Calculated results with some random noise added

According to approximate HSE06, Ge substituting for Si immediately neighbouring substitutional C on the Si site in low quartz (SiO2) has a +1/0 thermodynamic level below the CBM of 7.18 eV. According to approximate HSE06, substitutional Be on the Ga sublattice in β-Ga2O3 has a CBM-referenced depth of ε(+1/0) of 3.4 eV. At the approximate HSE06 level, N on O's site next to Sr on La's site in rhombohedral LaAlO3 (R-3c) shows a transition level below conduction band (+3/+2) of 5.03 eV. According to approximate HSE06, the Ca_Ga-Zn_Ga complex in wurtzite GaN (P63mc) has a charge transition level (-1/-2) below the conduction band minimum of 2 eV.